{"formula": "Ca2CoTaO6", "sg": "Fm-3m", "xc": "ML-HSE06", "predicted electronic band gap [eV]": 3.98}